Machine-learning estimates, not calculations

P63/mmc Tb(0001) deposited on Pm-3n V3Sb(111) by ML-estimated r2SCAN+rVV10 => W_sep 3.37 J m⁻²
Pnma TiSi(001) deposited on P21/m PbTi3O7(001) by ML-estimated r2SCAN+rVV10 (remark: this method failed a lab check: work of separation) => W_sep 1.92 J m⁻²
I4/mcm Ta5Ge3(110) deposited on R-3m RbTmO2(10-14) by ML-estimated r2SCAN+rVV10 (remark: this method failed a lab check: work of separation) => W_sep 1.83 J m⁻²
Pm-3m NbRh3(100) deposited on I4/mmm Cs2HgO2(110) by ML-estimated r2SCAN+rVV10 (remark: this method failed a lab check: work of separation) => W_sep 2.31 J m⁻²
Fd-3m MgCu2(100) deposited on Fm-3m KCl(100) by ML-estimated r2SCAN+rVV10 (remark: this method failed a lab check: work of separation) => W_sep 0.35 J m⁻²
Pnma GeSe(100) on Fm-3m Mg2Si(111) by ML-estimated r2SCAN+rVV10 => W_sep 0.66 J m⁻²
P-6m2 MoP(10-11) deposited on P63/mmc MnSb(10-10) by ML-estimated r2SCAN+rVV10 => W_sep 2.26 J m⁻²
P63mc AlN(0001)A deposited on R-3 Ba2BiSbO6(0001) by ML-estimated r2SCAN+rVV10 => W_sep 2.52 J m⁻²
Li(110) on Ti-ended Ti3SiC2(0001) (312 MAX structure) by ML-estimated r2SCAN+rVV10 (remark: this method has passed no lab check, and failed one on pairs that react) => W_sep 1.92 J m⁻²
Cmcm Zr3AlN(001) on Pm-3m RuAl(100) by ML-estimated r2SCAN+rVV10 => W_sep 5.63 J m⁻²
P42/mnm ZnF2(100) deposited on Im-3 CoSb3(110) by ML-estimated r2SCAN+rVV10 => W_sep 0.59 J m⁻²
Cmcm Nb2B3(010) deposited on P63/mmc Mo2GaC(0001) by ML-estimated r2SCAN+rVV10 => W_sep 4.94 J m⁻²
P63/mcm Ta5N6(0001) deposited on C2/m MgV2O6(10-1) by ML-estimated r2SCAN+rVV10 (remark: this method failed a lab check: work of separation) => W_sep 2.76 J m⁻²
Fm-3m Pt(100) deposited on Pm-3m YZn(100) by ML-estimated r2SCAN+rVV10 => W_sep 5.24 J m⁻²
P-6m2 TaN(11-20) deposited on Fm-3m YSe(100) by ML-estimated r2SCAN+rVV10 => W_sep 1.94 J m⁻²
Fm-3m NbN(100) deposited on C2/m TaAs2(20-1) by ML-estimated r2SCAN+rVV10 => W_sep 1.57 J m⁻²
F-43m ErAuSn(110) deposited on I-42d CdGeAs2(110) by ML-estimated r2SCAN+rVV10 => W_sep 1.64 J m⁻²
Fm-3m NiSi2(110) deposited on I4/mcm Hf2Ge(112) by ML-estimated r2SCAN+rVV10 => W_sep 3.2 J m⁻²
Ce(001) on MgCO3(10−14) (calcite structure) by ML-estimated r2SCAN+rVV10 (remark: this method failed a lab check: a work of adhesion's change between two substrates) => W_sep 0.64 J m⁻²
I4/mmm Pt2Si(101) deposited on Pm-3m LiTl(110) by ML-estimated r2SCAN+rVV10 => W_sep 2.3 J m⁻²
P-62m Pd2Ge(10-10) deposited on R-3m Bi(01-12) by ML-estimated r2SCAN+rVV10 => W_sep 1.69 J m⁻²
I4/mcm CoSn2(101) on Pm-3m YPt3(100) by ML-estimated r2SCAN+rVV10 => W_sep 3.04 J m⁻²
P63/mmc MnAs(10-10) deposited on Pm-3m Ti3AlN(100) by ML-estimated r2SCAN+rVV10 => W_sep 2.3 J m⁻²
Pa-3 MgSe2(110) deposited on P213 FeSi(110) by ML-estimated r2SCAN+rVV10 => W_sep 1.82 J m⁻²